Formula, Functional, Remark, Result
chalcopyrite CuBS₂(101) with a tetragonal zinc tin arsenide (101) overlayer, ML-r2SCAN+rVV10 with HSE06 band edges, -, Ev(ZnSnAs₂) - Ev(CuBS₂) 0.74 eV
Fm-3m LiI(111) on R3m InSe(0001), ML-r2SCAN+rVV10 with HSE06 band edges, -, Ev(LiI) - Ev(InSe) 0.03 eV
rhombohedral barium hexafluorogermanate (01-12) with a monoclinic zirconium triselenide (001) overlayer, ML-r2SCAN+rVV10 with HSE06 band edges, -, Ev(ZrSe₃) - Ev(BaGeF₆) 4.81 eV
orthorhombic germanium monosulfide (100) with an orthorhombic AlInN₂(100) [wurtzite (11-20)] overlayer, ML-r2SCAN+rVV10 with HSE06 band edges, -, Ev(AlInN₂) - Ev(GeS) -1.29 eV
zircon-type zirconium silicate (100) with a cubic calcium oxide (100) overlayer, ML-r2SCAN+rVV10 with HSE06 band edges, -, Ev(CaO) - Ev(ZrSiO₄) 1.73 eV
R-3m CaCN2(01-12) on I-43d Bi4Si3O12(100), ML-r2SCAN+rVV10 with HSE06 band edges, -, Ev(CaCN₂) - Ev(Bi₄Si₃O₁₂) 1.45 eV
Pnma SrCaSn(100) on P-421m ZnS3(001), ML-r2SCAN+rVV10 with HSE06 band edges, -, Ev(SrCaSn) - Ev(ZnS₃) 1.69 eV
hexagonal molybdenum disulfide (0001) with a monoclinic magnesium molybdate (110) overlayer, ML-r2SCAN+rVV10 with HSE06 band edges, -, Ev(MgMoO₄) - Ev(MoS₂) -2.18 eV
tetragonal copper gallium diselenide (110) with a rhombohedral RbSmO₂(0001) overlayer, ML-r2SCAN+rVV10 with HSE06 band edges, 4f levels left out, Ev(RbSmO₂) - Ev(CuGaSe₂) 0.65 eV
cubic germanium telluride (100) with a cubic lead selenide (100) overlayer, ML-r2SCAN+rVV10 with HSE06 band edges, -, Ev(PbSe) - Ev(GeTe) -0.57 eV
monoclinic zinc metasilicate (100) with a β-BaB₂O₄(11-20) overlayer, ML-r2SCAN+rVV10 with HSE06 band edges, -, Ev(BaB₂O₄) - Ev(ZnSiO₃) 0.08 eV
"Pmn21 AgCd2GaS4(010) on F-43m GaAs(110), fit 2", ML-r2SCAN+rVV10 with HSE06 band edges, -, Ev(AgCd₂GaS₄) - Ev(GaAs) -1.24 eV
Pnma ScAlO3(100) on R-3c AlF3(01-12), ML-r2SCAN+rVV10 with HSE06 band edges, -, Ev(ScAlO₃) - Ev(AlF₃) 2.90 eV
trigonal hafnium diselenide (0001) with a chalcopyrite zinc tin antimonide (101) overlayer, ML-r2SCAN+rVV10 with HSE06 band edges, -, Ev(ZnSnSb₂) - Ev(HfSe₂) 0.91 eV
tetragonal copper indium sulfide (110) with a cubic cesium chloride (110) overlayer, ML-r2SCAN+rVV10 with HSE06 band edges, -, Ev(CsCl) - Ev(CuInS₂) -2.78 eV
hexagonal tungsten diselenide (0001) with a tetragonal tin monoxide (001) overlayer, ML-r2SCAN+rVV10 with HSE06 band edges, -, Ev(SnO) - Ev(WSe₂) 0.65 eV
P41212 TeO2(110) on Amm2 BaTiO3(010), ML-r2SCAN+rVV10 with HSE06 band edges, -, Ev(TeO₂) - Ev(BaTiO₃) 0.53 eV
α-CdP₂(010) with a tetragonal praseodymium oxybromide (001) overlayer, ML-r2SCAN+rVV10 with HSE06 band edges, 4f levels left out, Ev(PrOBr) - Ev(CdP₂) -3.01 eV
zinc-blende zinc telluride (110) with a tetragonal zinc fluoride (100) overlayer, ML-r2SCAN+rVV10 with HSE06 band edges, -, Ev(ZnF₂) - Ev(ZnTe) -4.54 eV
triclinic HZO(110) [baddeleyite (110)] with a cubic barium zirconate (100) overlayer, ML-r2SCAN+rVV10 with HSE06 band edges, -, Ev(BaZrO₃) - Ev(HfZrO₄) 0.12 eV
orthorhombic SrGd₂O₄(101) with a rhombohedral barium hexafluorogermanate (11-20) overlayer, ML-r2SCAN+rVV10 with HSE06 band edges, 4f levels left out, Ev(BaGeF₆) - Ev(SrGd₂O₄) -4.18 eV
tetragonal digallium pentatelluride (100) with a tetragonal zirconia(100) overlayer, ML-r2SCAN+rVV10 with HSE06 band edges, -, Ev(ZrO₂) - Ev(Ga₂Te₅) -1.09 eV
Fddd RuAl2(001) on Ibam SiS2(100), ML-r2SCAN+rVV10 with HSE06 band edges, -, Ev(RuAl₂) - Ev(SiS₂) 2.99 eV
Pna21 MgSiN2(010) on P-4m2 CdZnTe2(112) [zincblende (110)], ML-r2SCAN+rVV10 with HSE06 band edges, -, Ev(MgSiN₂) - Ev(CdZnTe₂) -1.72 eV
cubic zirconia(111) with a Ruddlesden-Popper Ca₃Ti₂O₇(110) overlayer, ML-r2SCAN+rVV10 with HSE06 band edges, -, Ev(Ca₃Ti₂O₇) - Ev(ZrO₂) -0.27 eV
rhombohedral KPrTe₂(10-14) with a tetragonal Sr₄P₂O(001) overlayer, ML-r2SCAN+rVV10 with HSE06 band edges, 4f levels left out, Ev(Sr₄P₂O) - Ev(KPrTe₂) 0.11 eV
R-3 CaSnO3(10-14) on I-42d CuGaSe2(101), ML-r2SCAN+rVV10 with HSE06 band edges, -, Ev(CaSnO₃) - Ev(CuGaSe₂) -3.08 eV
cubic holmium oxide (100) with an orthorhombic lanthanum chromite (001) overlayer, ML-r2SCAN+rVV10 with HSE06 band edges, 4f levels left out, Ev(LaCrO₃) - Ev(Ho₂O₃) 0.80 eV
wurtzite-derived Zn₂PN₃(100) with a rhombohedral KPrO₂(10-14) overlayer, ML-r2SCAN+rVV10 with HSE06 band edges, 4f levels left out, Ev(KPrO₂) - Ev(Zn₂PN₃) -1.25 eV
cubic strontium telluride (100) with a rock-salt cadmium oxide (100) overlayer, ML-r2SCAN+rVV10 with HSE06 band edges, -, Ev(CdO) - Ev(SrTe) -1.19 eV
"orthorhombic barium iodide (101) with a rhombohedral cesium oxide (0001) overlayer, coincidence cell 3", ML-r2SCAN+rVV10 with HSE06 band edges, -, Ev(Cs₂O) - Ev(BaI₂) 3.24 eV
monoclinic Y₂MoO₆(010) with a cubic boron arsenide (110) overlayer, ML-r2SCAN+rVV10 with HSE06 band edges, -, Ev(BAs) - Ev(Y₂MoO₆) 2.72 eV